Machine-learning estimates (not calculations).

At the ML-r2SCAN level, Cu10Ir3O21 (space group Pnna) shows an intraband plasma frequency of 1.0 eV.